# Predictions of a model fitted to DFT for materials that may not exist

| Formula | Functional | Remark | Ideal work of separation [J/m2] |
|---|---|---|---|
| Ag2MoO4(110) [Fd-3m] on a CuGaS2(110) [I-42d] substrate | ML-r²SCAN+rVV10 | this method failed a lab check | 0.89 |
| MgCl2(0001) [P-3m1] on a BaS3(100) [P-42_1m] substrate | ML-r²SCAN+rVV10 | this method failed a lab check | 0.18 |
| CdSiAs2(110) [I-42d] on a Nb3Au(100) [Pm-3n] substrate | ML-r²SCAN+rVV10 | this method failed a lab check | 2.74 |
| Nb3Au(100) [Pm-3n] on a ZnTe(110) [F-43m] substrate | ML-r²SCAN+rVV10 | this method failed a lab check | 1.89 |
| Ti2GaC(0001) [P6_3/mmc] on a SrCuAs(0001) [P6_3/mmc] substrate | ML-r²SCAN+rVV10 | this method failed a lab check | 1.31 |
| Ag4SiO4(110) [P4_2/n] on an Al(110) [Fm-3m] substrate | ML-r²SCAN+rVV10 | this method failed a lab check | 2.67 |
| HfGe2(010) [Cmcm] on a NbN(100) [Fm-3m] substrate | ML-r²SCAN+rVV10 | this method failed a lab check | 2.11 |
| NaN3(01-12) [R-3m] on a FeSi(100) [P2_13] substrate | ML-r²SCAN+rVV10 | this method failed a lab check | 0.77 |